Mn₃Co₂Ge₅ (space group P2/m, monoclinic) by ML-r2SCAN meta-GGA => C44 66.0 GPa
TaNbSn (space group I4mm, tetragonal) by ML-r2SCAN meta-GGA => C44 100.4 GPa
MgRu6Pt3 (space group Imma) by ML-r2SCAN meta-GGA => C44 145.6 GPa
Sc6Ga6NiGe4Pt (space group P-62m) by ML-r2SCAN meta-GGA => C44 79.2 GPa
TaTi₂MnInW₂ (space group I4/mmm, tetragonal) by ML-r2SCAN meta-GGA => C44 72.5 GPa
Li₂SiTe₂S (space group Cmc2₁, orthorhombic) by ML-r²SCAN+rVV10 => C44 12.7 GPa
V₂IrP₂ (space group Pnnm, orthorhombic) by ML-r2SCAN meta-GGA => C44 126.6 GPa
GeSi8C9 (space group P63) by ML-r2SCAN meta-GGA => C44 183.7 GPa
C₁₄H₁₂ClMgN₁₁ (space group P2₁, monoclinic) by ML-r²SCAN+rVV10 => C44 7.0 GPa
Hg2GdI6 (space group C2/m) by ML-r²SCAN+rVV10 => C44 5.7 GPa
NaLa3Al3Cu8 (space group R-3m) by ML-r2SCAN meta-GGA => C44 22.4 GPa
Ca₄Sb₂S (space group I-42d, tetragonal) by ML-r²SCAN+rVV10 and r²SCAN => C44 20.7 GPa
HoZn₆Se₆ (space group P2/m, monoclinic) by ML-r2SCAN meta-GGA => C44 24.6 GPa
VWPdIr (space group I-4m2, tetragonal) by ML-r2SCAN meta-GGA => C44 167.6 GPa
HgZnCuF₆ (space group P-31c, trigonal) by ML-r²SCAN+U => C44 25.2 GPa
Ga₂Co₂Al (space group P4/mbm, tetragonal) by ML-r2SCAN meta-GGA => C44 78.5 GPa